{"compound": "amorphous AlTeGeOx (Al:Te:Ge = 82:13:5)", "method": "ML-r²SCAN with HSE06's shift", "remark": "a learned potential made the glass; this method failed a lab check", "predicted Eg (Tauc) [eV]": 4.55}
{"compound": "amorphous Ge–As–Se (17 at.% Ge, 53 at.% As and 30 at.% Se)", "method": "ML-r²SCAN with HSE06's shift", "remark": "a learned potential made the glass; this method failed a lab check", "predicted Eg (Tauc) [eV]": 1.05}
{"compound": "amorphous SbS (atomic ratio Sb:S = 30:70)", "method": "ML-r²SCAN with HSE06's shift", "remark": "a learned potential made the glass; this method failed a lab check", "predicted Eg (Tauc) [eV]": 1.76}
{"compound": "amorphous GeAlTiOx (Ge:Al:Ti = 49:25:26)", "method": "ML-r²SCAN with HSE06's shift", "remark": "a learned potential made the glass; this method failed a lab check", "predicted Eg (Tauc) [eV]": 4.55}
{"compound": "amorphous B55Hf23Si22 oxide", "method": "ML-r²SCAN with HSE06's shift", "remark": "a learned potential made the glass; this method failed a lab check", "predicted Eg (Tauc) [eV]": 6.40}
{"compound": "amorphous SiScLaOx (Si:Sc:La = 52:26:22)", "method": "ML-r²SCAN with HSE06's shift", "remark": "a learned potential made the glass; this method failed a lab check", "predicted Eg (Tauc) [eV]": 6.24}
{"compound": "amorphous Sn–Ge–Si–Te (12 at.% Sn, 27 at.% Ge, 16 at.% Si and 45 at.% Te)", "method": "ML-r²SCAN with HSE06's shift", "remark": "a learned potential made the glass; this method failed a lab check", "predicted Eg (Tauc) [eV]": 0.53}
{"compound": "amorphous LaTiOx (La:Ti = 74:26)", "method": "ML-r²SCAN with HSE06's shift", "remark": "a learned potential made the glass; this method failed a lab check", "predicted Eg (Tauc) [eV]": 4.69}
{"compound": "amorphous AlTiZrNbOx (Al:Ti:Zr:Nb = 61:17:12:10)", "method": "ML-r²SCAN with HSE06's shift", "remark": "a learned potential made the glass; this method failed a lab check", "predicted Eg (Tauc) [eV]": 4.34}
{"compound": "amorphous K-B-Al-Zr-O-N (cation ratio K:B:Al:Zr = 48:27:20:5, N/(N+O) = 0.58)", "method": "ML-r²SCAN with HSE06's shift", "remark": "a learned potential made the glass; this method failed a lab check", "predicted Eg (Tauc) [eV]": 3.45}
{"compound": "amorphous AlBiTiOx (Al:Bi:Ti = 53:28:19)", "method": "ML-r²SCAN with HSE06's shift", "remark": "a learned potential made the glass; this method failed a lab check", "predicted Eg (Tauc) [eV]": 3.97}
{"compound": "amorphous Al50Si28B22 oxynitride with 22% N", "method": "ML-r²SCAN with HSE06's shift", "remark": "a learned potential made the glass; this method failed a lab check", "predicted Eg (Tauc) [eV]": 5.58}
{"compound": "amorphous Si59Ge21Mg20 oxide", "method": "ML-r²SCAN with HSE06's shift", "remark": "a learned potential made the glass; this method failed a lab check", "predicted Eg (Tauc) [eV]": 5.39}
{"compound": "amorphous Si-Hf-B-O-N (cation ratio Si:Hf:B = 60:35:5, N/(N+O) = 0.64)", "method": "ML-r²SCAN with HSE06's shift", "remark": "a learned potential made the glass; this method failed a lab check", "predicted Eg (Tauc) [eV]": 3.83}
{"compound": "amorphous Mg72Si19Hf9 oxynitride with 50% N", "method": "ML-r²SCAN with HSE06's shift", "remark": "a learned potential made the glass; this method failed a lab check", "predicted Eg (Tauc) [eV]": 3.65}
{"compound": "amorphous Ti51Fe19La15Nb15 oxide", "method": "ML-r²SCAN with HSE06's shift", "remark": "a learned potential made the glass; this method failed a lab check", "predicted Eg (Tauc) [eV]": 4.07}